{"formula": "amorphous Si0.81Al0.15Ti0.04O1.93", "xc": "ML-DFT-HSE06", "remark": "a learned potential made the glass", "estimated gap with tail states [eV]": 5.01}
{"formula": "amorphous Se0.55Sb0.25Si0.1Te0.1", "xc": "ML-DFT-HSE06", "remark": "a learned potential made the glass", "estimated gap without tail states [eV]": 2.01}
{"formula": "amorphous Ti0.64Si0.36Ox", "xc": "ML-DFT-r2SCAN", "remark": "a learned potential made the glass", "estimated gap with tail states [eV]": 3.00}
{"formula": "amorphous S-As-Te (20 at.% As and 20 at.% Te, balance S)", "xc": "ML-r2SCAN+D3", "remark": "a learned potential made the glass", "estimated gap without tail states [eV]": 1.49}
{"formula": "amorphous Y0.66Si0.29Sr0.05O1.62", "xc": "ML-DFT-r2SCAN", "remark": "a learned potential made the glass", "estimated gap with tail states [eV]": 4.36}
{"formula": "amorphous S0.31Ge0.25Sb0.23Te0.21", "xc": "ML-DFT-HSE06", "remark": "a learned potential made the glass", "estimated gap without tail states [eV]": 1.61}
{"formula": "amorphous Al0.4Ta0.33Si0.27O1.97", "xc": "ML-DFT-r2SCAN", "remark": "a learned potential made the glass", "estimated gap with tail states [eV]": 3.77}
{"formula": "amorphous Te0.71Si0.2Sb0.09", "xc": "ML-r2SCAN+D3", "remark": "a learned potential made the glass", "estimated gap without tail states [eV]": 1.18}
{"formula": "amorphous Ta54Sc19Si19Y8 oxide", "xc": "ML-DFT-r2SCAN", "remark": "a learned potential made the glass", "estimated gap with tail states [eV]": 3.84}
{"formula": "amorphous Si0.8Al0.14Ta0.06O1.96", "xc": "ML-DFT-r2SCAN", "remark": "a learned potential made the glass", "estimated gap with tail states [eV]": 4.30}
{"formula": "amorphous Ge0.37S0.35As0.28", "xc": "ML-r2SCAN+D3", "remark": "a learned potential made the glass", "estimated gap without tail states [eV]": 1.46}
{"formula": "amorphous S0.61Sb0.2Te0.19", "xc": "ML-DFT-HSE06", "remark": "a learned potential made the glass", "estimated gap without tail states [eV]": 1.59}
{"formula": "amorphous Te0.61Ge0.22Si0.12Se0.05", "xc": "ML-r2SCAN+D3", "remark": "a learned potential made the glass", "estimated gap without tail states [eV]": 1.05}
{"formula": "amorphous aluminum silicon oxynitride (Al0.68Si0.32O1.378N0.188)", "xc": "ML-DFT-HSE06", "remark": "a learned potential made the glass", "estimated gap with tail states [eV]": 4.64}
{"formula": "amorphous silicon magnesium tantalum oxynitride (Si0.56Mg0.28Ta0.16O1.116N0.456)", "xc": "ML-DFT-r2SCAN", "remark": "a learned potential made the glass", "estimated gap with tail states [eV]": 2.91}
{"formula": "amorphous Se0.41Te0.35As0.15Si0.09", "xc": "ML-r2SCAN+D3", "remark": "a learned potential made the glass", "estimated gap without tail states [eV]": 1.32}
{"formula": "amorphous Te0.62Ga0.31Si0.07", "xc": "ML-DFT-HSE06", "remark": "a learned potential made the glass", "estimated gap without tail states [eV]": 1.62}
{"formula": "amorphous silicon aluminum oxynitride (Si0.95Al0.05O1.093N0.588)", "xc": "ML-DFT-r2SCAN", "remark": "a learned potential made the glass", "estimated gap with tail states [eV]": 3.76}
{"formula": "amorphous S0.63Sb0.37", "xc": "ML-r2SCAN+D3", "remark": "a learned potential made the glass", "estimated gap without tail states [eV]": 1.71}
{"formula": "amorphous Te0.54As0.34Si0.09Se0.03", "xc": "ML-DFT-HSE06", "remark": "a learned potential made the glass", "estimated gap without tail states [eV]": 1.49}
{"formula": "amorphous Ge0.68Sb0.21Ga0.11", "xc": "ML-DFT-HSE06", "remark": "a learned potential made the glass", "estimated gap without tail states [eV]": 1.48}
{"formula": "amorphous Si0.38Ge0.36As0.17Sb0.09", "xc": "ML-r2SCAN+D3", "remark": "a learned potential made the glass", "estimated gap without tail states [eV]": 1.42}
{"formula": "amorphous Ga0.32Se0.31As0.26Te0.06Ge0.05", "xc": "ML-r2SCAN+D3", "remark": "a learned potential made the glass", "estimated gap without tail states [eV]": 1.64}
{"formula": "amorphous S37La33Mg30 oxide", "xc": "ML-DFT-r2SCAN", "remark": "a learned potential made the glass", "estimated gap with tail states [eV]": 4.21}